{"formula": "cubic MgAl₂O₄(111) on top of double perovskite Ca₃WO₆(001)", "xc": "ML-r2SCAN+rVV10 with HSE06 band edges", "valence offset (film less substrate) [eV]": 0.16}
{"formula": "cubic NaF(100) on top of tetragonal FeF₂(001)", "xc": "ML-r2SCAN+rVV10 with HSE06 band edges", "valence offset (film less substrate) [eV]": -4.25}
{"formula": "perovskite YCrO₃(001) on top of tetragonal Ca₃BN₃(110)", "xc": "ML-r2SCAN+rVV10 with HSE06 band edges", "valence offset (film less substrate) [eV]": -1.89}
{"formula": "PbFCl-type CaHBr(001) on top of orthorhombic GeAsSe(001), fit 2", "xc": "ML-r2SCAN+rVV10 with HSE06 band edges", "valence offset (film less substrate) [eV]": -1.17}
{"formula": "C2/m Al2O3(100) on Fd-3m C(111)", "xc": "ML-r2SCAN+rVV10 with HSE06 band edges", "valence offset (film less substrate) [eV]": -2.28}
{"formula": "monoclinic ZrO₂(111) on top of hexagonal BeO(101̄0)", "xc": "ML-r2SCAN+rVV10 with HSE06 band edges", "valence offset (film less substrate) [eV]": 0.25}
{"formula": "rock-salt CdO(100) on top of rhombohedral Bi₂Te₂Se(0001), fit 2", "xc": "ML-r2SCAN+rVV10 with HSE06 band edges", "valence offset (film less substrate) [eV]": -0.18}
{"formula": "cubic YN(100) on top of tetragonal CuGaS₂(110)", "xc": "ML-r2SCAN+rVV10 with HSE06 band edges", "valence offset (film less substrate) [eV]": -0.03}
{"formula": "P4/nmm BiOBr(001) on F-43m HfPdSn(100)", "xc": "ML-r2SCAN+rVV10 with HSE06 band edges", "valence offset (film less substrate) [eV]": -3.10}
{"formula": "I-42d SiO2(100) on Pmn21 Ag3PS4(100)", "xc": "ML-r2SCAN+rVV10 with HSE06 band edges", "valence offset (film less substrate) [eV]": -3.29}
{"formula": "rhombohedral Bi₂GeTe₄(0001) on top of tetragonal Sr₄As₂O(101)", "xc": "ML-r2SCAN+rVV10 with HSE06 band edges", "valence offset (film less substrate) [eV]": -0.36}
{"formula": "trigonal SnSe₂(0001) on top of tetragonal ZrO₂(101)", "xc": "ML-r2SCAN+rVV10 with HSE06 band edges", "valence offset (film less substrate) [eV]": 1.36}
{"formula": "cubic CaSe(100) on top of rhombohedral RbTbSe₂(0001)", "xc": "ML-r2SCAN+rVV10 with HSE06 band edges", "remark": "4f levels left out", "valence offset (film less substrate) [eV]": -2.76}
{"formula": "P63/mmc GaS(0001) on Aem2 Bi2TeO5(100)", "xc": "ML-r2SCAN+rVV10 with HSE06 band edges", "valence offset (film less substrate) [eV]": -0.02}
{"formula": "cubic RbI(100) on top of α-B₆O(101̄1)", "xc": "ML-r2SCAN+rVV10 with HSE06 band edges", "valence offset (film less substrate) [eV]": -1.55}
{"formula": "Pnma NdScO3(001) on F-43m CdTe(100)", "xc": "ML-r2SCAN+rVV10 with HSE06 band edges", "remark": "4f levels left out", "valence offset (film less substrate) [eV]": -2.13}
{"formula": "I41/amd YPO4(100) on R3c BiFeO3(11-20)", "xc": "ML-r2SCAN+rVV10 with HSE06 band edges", "valence offset (film less substrate) [eV]": -1.39}
{"formula": "cubic SrTiO₃(100) on top of orthorhombic Na₂S₅(110)", "xc": "ML-r2SCAN+rVV10 with HSE06 band edges", "valence offset (film less substrate) [eV]": -1.51}
{"formula": "half-Heusler YNiSb(110) on top of orthorhombic GeAsSe(001)", "xc": "ML-r2SCAN+rVV10 with HSE06 band edges", "valence offset (film less substrate) [eV]": 1.25}
{"formula": "Fm-3m SrO(100) on Pnma LaYS3(100), fit 2", "xc": "ML-r2SCAN+rVV10 with HSE06 band edges", "valence offset (film less substrate) [eV]": 0.45}
{"formula": "rhombohedral RbHoS₂(101̄4) on top of rhombohedral YOF(0001)", "xc": "ML-r2SCAN+rVV10 with HSE06 band edges", "remark": "4f levels left out", "valence offset (film less substrate) [eV]": 2.43}
{"formula": "tetragonal HfO₂(100) on top of α-BiNbO₄(010)", "xc": "ML-r2SCAN+rVV10 with HSE06 band edges", "valence offset (film less substrate) [eV]": -0.38}
{"formula": "cubic ZnSe(110) on top of tetragonal ZrO₂(001), fit 3", "xc": "ML-r2SCAN+rVV10 with HSE06 band edges", "valence offset (film less substrate) [eV]": 2.98}
{"formula": "cubic Gd₃Ga₅O₁₂(110) on top of cubic GeTe(110)", "xc": "ML-r2SCAN+rVV10 with HSE06 band edges", "remark": "4f levels left out", "valence offset (film less substrate) [eV]": -3.78}